Predictions of a model fitted to DFT for known or invented materials.

Q: What does ML-r2SCAN give for Ta$_6$Mo$_2$Rh (C2/m)?
A: The bulk modulus is 234 GPa.

Q: What does ML-r2SCAN give for Mn$_2$TcBiPt$_2$O$_{12}$ (I$\bar{4}$m2)?
A: The bulk modulus is 176 GPa.

Q: What does ML-r2SCAN give for ordered Cs$_{0.75}$Rb$_{2.25}$BaO (P4/mmm)?
A: The bulk modulus is 8.6 GPa.

Q: What does ML-r²SCAN+rVV10 give for Pd$_4$P (R$\bar{3}$m)?
A: The bulk modulus is 177 GPa.

Task: estimate the ML-r2SCAN result for Eu$_2$Ga$_6$CoNi$_3$ (Cmcm).
Answer: bulk modulus 96 GPa

Q: What does ML-r2SCAN give for Ca$_2$CoIrN$_2$ (Pmmm)?
A: The bulk modulus is 116 GPa.

Q: What does ML-r2SCAN give for Al$_3$P$_{11}$ (Cm)?
A: The bulk modulus is 73 GPa.

Task: estimate the ML-r2SCAN result for Zr$_5$Zn$_3$ (P4/mmm).
Answer: bulk modulus 106 GPa